compound; space group; functional; result
K9Na3V4O16; Cmmm; ML-r²SCAN shifted to the HSE06 gap; absorption threshold for vertical transitions at α = 1 μm⁻¹ 5.14 eV
Mg6CdO7; R-3m; ML-HSE; predicted direct band gap 4.81 eV
Ba2LiGe2Pd2; P1; ML-r²SCAN; transverse speed of sound 1.78 km/s
Sc12Ga9FeIr2; P42/mnm; ML-r²SCAN; resistivity scaling figure of merit ρλ for the best axis 24.3 ×10⁻¹⁶ Ω m²